Machine-learned estimates follow: all values approximate what the named method would give, and none is a calculation or measurement. Some random noise has been added.

Entry for selenium on a host lattice site at the interface that SiGe(001) forms with Cr3Si (remark: an idealized interface): ML-estimated r²SCAN dopant segregation energy (best interface site relative to the semiconductor interior, negative if the interface is preferred) = -2.0 eV.
What does ML-estimated r²SCAN give for the interface segregation energy (referenced to the dopant inside the semiconductor, negative if the best interface site attracts it) of the N_i defect at the Ca5Ge3/Si(001) interface (remark: an idealized interface)? -2.2 eV.
Next is an interstitial iron atom where In (body-centred tetragonal) meets Ge(110) (remark: an idealized interface), where ML-estimated r²SCAN puts the segregation energy at -1.6 eV.
The ML-estimated r²SCAN data give the dopant segregation energy (best interface site relative to the semiconductor interior, negative if the interface is preferred) for the ruthenium interstitial at an interface site in the Ti2N/Ge(111) stack (remark: an idealized interface) as -1.91 eV.
This section concerns an extra zirconium atom between lattice sites at the interface that Si(111) forms with Ta2AlC (remark: an idealized interface), whose interface segregation energy (referenced to the dopant inside the semiconductor, negative if the best interface site attracts it) in ML-estimated r²SCAN is about -2.25 eV.
In this work, the minimum segregation energy (interface minus semiconductor interior, at the most favourable site) for one indium atom in place of a host Si atom at the interface of Re (hcp) on SiGe(110) (remark: an idealized interface) at the ML-estimated r²SCAN level is -0.9 eV.
The predicted bulk-to-interface segregation energy for the ScGe/Si(110) heterointerface hosting the tantalum interstitial (remark: an idealized interface), using ML-estimated r²SCAN, is -3.32 eV.
Evaluating the dopant segregation energy (positive if the dopant prefers the semiconductor interior to every interface site) for interstitial platinum at the interface that Si(001) forms with amorphous Al0.6Ti0.4O1.7 (remark: an idealized interface; a learned potential made the glass) with ML-estimated r²SCAN gives -1.15 eV.
Question: For the Cd (hcp)/Si(110) heterointerface hosting phosphorus occupying one Si site (remark: an idealized interface), what is the segregation energy in ML-estimated r²SCAN? Answer: about -1.1 eV.
According to ML-estimated r²SCAN, the bulk-to-interface segregation energy for a single carbon atom replacing Ge placed at the Ti5Ge3 (Mn5Si3 type)-on-Ge(001) interface (remark: an idealized interface) equals -2.7 eV.
Evaluating the segregation energy for substitutional zinc at the interface between TaNi2Ga and Si(110) (remark: an idealized interface) with ML-estimated r²SCAN gives -1.8 eV.
